Nb₁₄LaPt [Cmmm] was studied in ML-r²SCAN, where its reflectivity (650 nm) equals 65.4 %. Within ML-r²SCAN, BaTa₄V₂As₃C₁₀ [P4̄m2] is found to have a reflectivity (650 nm) of 46.0 %. Zr2Ni2Ga [P4/mbm] was studied in ML-r²SCAN, where its reflectivity (650 nm) equals 54.2 %. FeRh2Sc2 [R-3m] was studied in ML-r²SCAN, where its reflectivity (650 nm) equals 55.2 %. Ca₃Al₁₉Co₈Pd₅ [Fm3̄m] was studied in ML-r²SCAN, where its reflectivity (650 nm) equals 51.1 %. Y₃HgIr₂Sn₃ [P4/mmm] was studied in ML-r²SCAN, where its reflectivity (650 nm) equals 49.8 %. Sc₂Ni₃Si [P6₃/mmc] was studied in ML-r²SCAN, where its reflectivity (650 nm) equals 57.0 %. Within ML-r²SCAN, Sr₂Ir₄PtGa₃ [P4̄m2] is found to have a reflectivity (650 nm) of 57.1 %. Within ML-r²SCAN, SrCuGe6 [P4/mmm] is found to have a reflectivity (650 nm) of 61.6 %. Cu4Pt3 [R-3m] was studied in ML-r²SCAN, where its reflectivity (650 nm) equals 70.0 %. Within ML-r²SCAN, Ca5Y8Sb15Au12 [Cmmm] is found to have a reflectivity (650 nm) of 49.1 %. Within ML-r²SCAN, Zr₂NbCr [P4/mmm] is found to have a reflectivity (650 nm) of 57.9 %. LuMnP [Pnma] was studied in ML-r²SCAN, where its reflectivity (650 nm) equals 47.7 %. Within ML-r²SCAN, BaPtCu [Pnma] is found to have a reflectivity (650 nm) of 42.9 %. Within ML-r²SCAN, Al₃Pd₁₂Sn [P4/mmm] is found to have a reflectivity (650 nm) of 63.2 %. Ca3Si4Ge [Cmcm] was studied in ML-r²SCAN, where its reflectivity (650 nm) equals 41.4 %.